Estimates for ideal, clean interfaces

Formula  Functional  Work of separation [J/m²]
Fd-3m MgSc2S4(110) on Fm-3m CaF2(110)  ML-r2SCAN+rVV10  0.46
HfGe2(010) (Cmcm) on Ta5Ge3(110) (I4/mcm)  ML-r2SCAN+rVV10  3.52